Al0.5Ga0.5As0.875P0.125/GaSb0.6875As0.3125, strained to GaAs (001)
functional: ML-HSE06 + SOC
remark: this method failed a lab check
Ev(Al0.5Ga0.5As0.875P0.125) - Ev(GaAs0.3125Sb0.6875): -1.21 eV

AlP0.25As0.75/In0.6875Al0.0625Ga0.25As0.375P0.625, strained to In0.4375Ga0.5625As (001)
functional: ML-HSE06 + SOC
remark: this method failed a lab check
Ev(AlAs0.75P0.25) - Ev(In0.6875Al0.0625Ga0.25As0.375P0.625): -0.19 eV

In0.375Al0.3125Ga0.3125As/Al0.375Ga0.625As0.5625Sb0.4375, strained to AlP0.6875Sb0.3125 (001)
functional: ML-HSE06 + SOC
remark: this method failed a lab check
Ev(In0.375Al0.3125Ga0.3125As) - Ev(Al0.375Ga0.625As0.5625Sb0.4375): -0.45 eV

GaAs0.125P0.875/In0.1875Al0.3125Ga0.5As on GaP(001)
functional: ML-HSE06 + SOC
remark: this method failed a lab check
Ev(GaAs0.125P0.875) - Ev(In0.1875Al0.3125Ga0.5As): -0.52 eV

Mg0.1875Zn0.8125O/In0.0625Al0.375Ga0.5625N on Al0.75Ga0.25N(10−10)
functional: ML-HSE06 + SOC
remark: this method failed a lab check
Ev(Mg0.1875Zn0.8125O) - Ev(In0.0625Al0.375Ga0.5625N): 0.12 eV

In0.6875Al0.3125As0.25Sb0.75/Ga0.375Al0.625As, strained to GaAs (001)
functional: ML-HSE06 + SOC
remark: this method failed a lab check
Ev(In0.6875Al0.3125As0.25Sb0.75) - Ev(Al0.625Ga0.375As): 1.38 eV

In0.1875Al0.125Ga0.6875As/In0.0625Al0.8125Ga0.125As0.625Sb0.375, strained to GaAs (001)
functional: ML-HSE06 + SOC
remark: this method failed a lab check
Ev(In0.1875Al0.125Ga0.6875As) - Ev(In0.0625Al0.8125Ga0.125As0.625Sb0.375): -0.22 eV

AlSb/Mg0.4375Hg0.5625S, strained to InP (001)
functional: ML-HSE06 + SOC
remark: this method failed a lab check
Ev(AlSb) - Ev(Hg0.5625Mg0.4375S): 1.64 eV

InAs/Al0.4375Ga0.5625As0.125Sb0.875, strained to InP (001)
functional: ML-HSE06 + SOC
remark: this method failed a lab check
Ev(InAs) - Ev(Al0.4375Ga0.5625As0.125Sb0.875): -0.44 eV

Zn0.875Mg0.125S0.25Te0.75/Hg0.5Zn0.1875Mg0.3125S0.1875Se0.8125 on In0.5Al0.5As(001)
functional: ML-HSE06 + SOC
remark: this method failed a lab check
Ev(Zn0.875Mg0.125S0.25Te0.75) - Ev(Hg0.5Zn0.1875Mg0.3125S0.1875Se0.8125): 0.65 eV

Sn0.0625Ge0.9375/Ge0.75Si0.25, strained to Si (001)
functional: ML-HSE06 + SOC
remark: this method failed a lab check
Ev(Ge0.9375Sn0.0625) - Ev(Si0.25Ge0.75): 0.41 eV

In0.8125Ga0.1875As0.0625P0.9375/In0.1875Al0.3125Ga0.5As, strained to GaAs (001)
functional: ML-HSE06 + SOC
remark: this method failed a lab check
Ev(In0.8125Ga0.1875As0.0625P0.9375) - Ev(In0.1875Al0.3125Ga0.5As): -0.22 eV